FeCo<sub>2</sub>Al on an α-Ga<sub>2</sub>O<sub>3</sub>(0001) substrate | ML-r2SCAN with HSE06 band edges (remark: this method failed a lab check) | electron Schottky barrier 0.42 eV
Ti<sub>2</sub>N on a diamond(001) substrate | ML-r2SCAN with HSE06 band edges (remark: this method failed a lab check) | electron Schottky barrier 4.05 eV
TaSn<sub>2</sub> on a β-Ga<sub>2</sub>O<sub>3</sub>(100) substrate | ML-r2SCAN with HSE06 band edges (remark: this method failed a lab check) | electron Schottky barrier 0.71 eV
ZrW<sub>2</sub> on a CdS(000-1) substrate | ML-r2SCAN with HSE06 band edges (remark: this method failed a lab check) | electron Schottky barrier 0.31 eV
Ta<sub>2</sub>C on an InAs(110) substrate | ML-r2SCAN with HSE06 band edges (remark: this method failed a lab check) | electron Schottky barrier -0.60 eV
Fe<sub>5</sub>Si<sub>3</sub> on a ZnO(0001) substrate | ML-r2SCAN with HSE06 band edges (remark: this method failed a lab check) | electron Schottky barrier -0.49 eV
ZrRuSi on a SiGe(001) substrate | ML-r2SCAN with HSE06 band edges (remark: this method failed a lab check) | electron Schottky barrier 0.50 eV
TaAl<sub>3</sub> on an InAlP<sub>2</sub>(001) substrate | ML-r2SCAN with HSE06 band edges (remark: this method failed a lab check) | electron Schottky barrier 0.88 eV
TiAl<sub>3</sub> on an O-terminated diamond(001) substrate | ML-r2SCAN with HSE06 band edges (remark: this method failed a lab check) | electron Schottky barrier 2.88 eV
YPt3 on ZnO(000-1) | ML-r2SCAN with HSE06 band edges (remark: this method failed a lab check) | electron Schottky barrier 0.05 eV
La<sub>4</sub>Rh<sub>3</sub> on a ZnO(0001) substrate | ML-r2SCAN with HSE06 band edges (remark: this method failed a lab check) | electron Schottky barrier -0.46 eV
Ru<sub>2</sub>B<sub>3</sub> on a CdS(0001) substrate | ML-r2SCAN with HSE06 band edges (remark: this method failed a lab check) | electron Schottky barrier 0.07 eV
Pd<sub>2</sub>B on a 6H-SiC(000-1) substrate | ML-r2SCAN with HSE06 band edges (remark: this method failed a lab check) | electron Schottky barrier 0.88 eV
SnP<sub>3</sub> on an AlGaN<sub>2</sub>(10-10) substrate | ML-r2SCAN with HSE06 band edges (remark: this method failed a lab check) | electron Schottky barrier 1.46 eV
Sc<sub>5</sub>Si<sub>3</sub> on a Si(110) substrate, with interfacial Ba | ML-r2SCAN with HSE06 band edges (remark: this method failed a lab check) | electron Schottky barrier 0.25 eV
OsB<sub>2</sub> on a H-terminated diamond(110) substrate | ML-r2SCAN with HSE06 band edges (remark: this method failed a lab check) | electron Schottky barrier 4.87 eV